# Properties predicted by machine learning for real and hypothetical materials (not simulated directly)

With ML-r2SCAN, we obtain for CuRh2Si [No. 123] an E_form of -0.57 eV atom⁻¹.